# Properties predicted by machine learning for materials that may not exist

[ML-r2SCAN with HSE06's shift] amorphous Ge41Sn14S30Te15 (remark: a learned potential made the glass; this method failed a lab check): estimated optical band gap Eg from the Tauc plot = 0.59 eV
[ML-r2SCAN with HSE06's shift] a-Sn₀.₅₆Ga₀.₃₅Mg₀.₀₉O₁.₇₄ (remark: a learned potential made the glass; this method failed a lab check): estimated optical band gap Eg from the Tauc plot = 2.55 eV
[ML-r2SCAN with HSE06's shift] a-Al₀.₆₆Zr₀.₂₃La₀.₁₁O₁.₆₁ (remark: a learned potential made the glass; this method failed a lab check): estimated optical band gap Eg from the Tauc plot = 5.66 eV
[ML-r2SCAN with HSE06's shift] amorphous bismuth silicon oxynitride (Si/(Bi+Si) = 0.39, N/(N+O) = 0.2) (remark: a learned potential made the glass; this method failed a lab check): estimated optical band gap Eg from the Tauc plot = 3.23 eV
[ML-r2SCAN with HSE06's shift] amorphous Ag14Si7Se79 (remark: a learned potential made the glass; this method failed a lab check): estimated optical band gap Eg from the Tauc plot = 0.97 eV
[ML-r2SCAN with HSE06's shift] amorphous Hf43Zr42Fe15 oxide (remark: a learned potential made the glass; this method failed a lab check): estimated optical band gap Eg from the Tauc plot = 4.56 eV
[ML-r2SCAN with HSE06's shift] amorphous Zr64Al22Hf8Y6 oxide (remark: a learned potential made the glass; this method failed a lab check): estimated optical band gap Eg from the Tauc plot = 5.24 eV
[ML-r2SCAN with HSE06's shift] amorphous Ge12Sb9Se79 (remark: a learned potential made the glass; this method failed a lab check): estimated optical band gap Eg from the Tauc plot = 1.53 eV
[ML-r2SCAN with HSE06's shift] amorphous Pt73Te27 oxynitride with 50% N (remark: a learned potential made the glass; this method failed a lab check): estimated optical band gap Eg from the Tauc plot = 2.53 eV
[ML-r2SCAN with HSE06's shift] a-P₀.₃₇Si₀.₃₁Al₀.₂₇Ba₀.₀₅O₂ (remark: a learned potential made the glass; this method failed a lab check): estimated optical band gap Eg from the Tauc plot = 7.26 eV
[ML-r2SCAN with HSE06's shift] amorphous La67Al33 oxynitride with 41% N (remark: a learned potential made the glass; this method failed a lab check): estimated optical band gap Eg from the Tauc plot = 3.16 eV
[ML-r2SCAN with HSE06's shift] a-Al₀.₆₇Sr₀.₁₉Ta₀.₁₄O₁.₅₅ (remark: a learned potential made the glass; this method failed a lab check): estimated optical band gap Eg from the Tauc plot = 5.40 eV
[ML-r2SCAN with HSE06's shift] a-In₀.₇₆Y₀.₂₄Ox (remark: a learned potential made the glass; this method failed a lab check): estimated optical band gap Eg from the Tauc plot = 2.52 eV
[ML-r2SCAN with HSE06's shift] a-Si₀.₅₂Y₀.₂₆Mg₀.₁₅La₀.₀₇O₁.₆₉ (remark: a learned potential made the glass; this method failed a lab check): estimated optical band gap Eg from the Tauc plot = 6.46 eV
[ML-r2SCAN with HSE06's shift] a-Mg₀.₆₉Zr₀.₂₆Ta₀.₀₅O₁.₃₄ (remark: a learned potential made the glass; this method failed a lab check): estimated optical band gap Eg from the Tauc plot = 5.17 eV
[ML-r2SCAN with HSE06's shift] a-Se₀.₆₇Ge₀.₂₅Bi₀.₀₈ (remark: a learned potential made the glass; this method failed a lab check): estimated optical band gap Eg from the Tauc plot = 1.67 eV